Estimated by a model fitted to DFT

Crystal, Symmetry, System, Method, Result
diamond-cubic Ge, Fd-3m, Ga on Ge's site next to Te on Ge's site, ML-predicted HSE06, E_bind for Ga_Ge^- + Te_Ge^2+ -> (Ga_Ge–Te_Ge)^+ (isolated defects minus complex) 0.83 eV
wurtzite ZnO, P63mc, "interstitial Cu next to interstitial vanadium (V, which isn't a vacancy)", ML-HSE06, E_bind for EF at the VBM (isolated defects minus complex) -1.88 eV
m-ZrO2, -, vanadium interstitial defect neighboring a gallium dopant on an oxygen site, ML-HSE06, E_bind for Ga_O^5+ + vanadium_i^3+ -> (Ga_O–vanadium_i)^8+ (isolated defects minus complex) -1.69 eV
C, No. 227, nitrogen–zinc complex (N_i–Zn_C), surrogate HSE06, E_bind for EF at midgap (isolated defects minus complex) 3.04 eV
h-BN, P63/mmc, W on B's site next to interstitial H, ML-estimated HSE06, E_bind for EF at midgap (isolated defects minus complex) 2.49 eV
cubic In2O3, -, beryllium–silicon complex (Be_i–Si_In), ML-estimated HSE06, E_bind for EF at midgap (isolated defects minus complex) 0.13 eV
4H-SiC, P63mc, Sb on Si's site next to interstitial C, surrogate HSE06, E_bind for Sb_Si^+ + C_i^+ -> (Sb_Si–C_i)^2+ (isolated defects minus complex) -0.75 eV
β-Si3N4, -, tin–germanium complex (SnSi–GeSi), ML-estimated HSE06, E_bind for neutral pair from neutral constituents (isolated defects minus complex) -0.09 eV
wurtzite GaN, -, silicon–lithium complex (SiN–LiGa), ML-HSE06, E_bind for Li_Ga^0 + Si_N^3+ -> (Li_Ga–Si_N)^3+ (isolated defects minus complex) 6.04 eV
cubic Sc2O3, -, yttrium–rhenium complex (YSc–ReSc), surrogate HSE06, E_bind for neutral pair from neutral constituents (isolated defects minus complex) 0.22 eV
Hf1 O2, No. 29, tellurium–phosphorus complex (TeO–PHf), ML-predicted HSE06, E_bind for P_Hf^- + Te_O^0 -> (P_Hf–Te_O)^- (isolated defects minus complex) 1.59 eV
zinc-blende GaAs, F-43m, Sc on Ga's site next to Ti on Ga's site, ML-HSE06, E_bind for Sc_Ga^0 + Ti_Ga^+ -> (Sc_Ga–Ti_Ga)^+ (isolated defects minus complex) 0.05 eV
β-Ga2O3, No. 12, manganese–fluorine complex (MnGa–FO), ML-HSE06, E_bind for EF at midgap (isolated defects minus complex) 0.1 eV
zinc-blende GaSb, F-43m, Ga on Sb's site next to Sn on Ga's site, surrogate HSE06, E_bind for Ga_Sb^- + Sn_Ga^+ -> (Ga_Sb–Sn_Ga)^0 (isolated defects minus complex) 0.66 eV
Ga1 In1 O4 Zn1, No. 10, "vacancy–iron complex (VO–FeZn), an ordered alloy", ML-predicted HSE06, E_bind for Fe_Zn^0 + V_O^2+ -> (Fe_Zn–V_O)^2+ (isolated defects minus complex) 0.24 eV
Si-I, -, vanadium interstitial defect neighboring a phosphorus substitutional, ML-predicted HSE06, E_bind for P_Si^+ + vanadium_i^0 -> (P_Si–vanadium_i)^+ (isolated defects minus complex) 0.19 eV
rutile TiO2, No. 136, magnesium–lithium complex (MgTi–LiTi), ML-predicted HSE06, E_bind for Li_Ti^- + Mg_Ti^2- -> (Li_Ti–Mg_Ti)^3- (isolated defects minus complex) 0.07 eV
rutile SnO2, -, iron–nitrogen complex (Fe_i–N_O), ML-predicted HSE06, E_bind for neutral pair from neutral constituents (isolated defects minus complex) 1.24 eV
zinc-blende ZnS, F-43m, Al on Zn's site next to Sn on Zn's site, estimated HSE06, E_bind for EF at the VBM (isolated defects minus complex) -0.7 eV
zinc-blende Si0.5Ge0.5, -, "sodium–lithium complex (Na_i–Li_i), an ordered alloy", ML-predicted HSE06, E_bind for Li_i^+ + Na_i^+ -> (Li_i–Na_i)^2+ (isolated defects minus complex) -0.23 eV
2H-AlN, -, zirconium–selenium complex (ZrAl–SeN), estimated HSE06, E_bind for neutral pair from neutral constituents (isolated defects minus complex) 1.44 eV
ordered Hf0.5Zr0.5O2, No. 7, "yttrium–lithium complex (YZr–LiHf), an ordered alloy", surrogate HSE06, E_bind for Li_Hf^+ + Y_Zr^- -> (Li_Hf–Y_Zr)^0 (isolated defects minus complex) 1.14 eV
quartz (SiO2), No. 154, silicon–niobium complex (Si_i–Nb_Si), ML-HSE06, E_bind for neutral pair from neutral constituents (isolated defects minus complex) 1.96 eV
fluorite CaF2, -, silicon–scandium complex (SiF–ScCa), ML-predicted HSE06, E_bind for Sc_Ca^+ + Si_F^3+ -> (Sc_Ca–Si_F)^4+ (isolated defects minus complex) -0.35 eV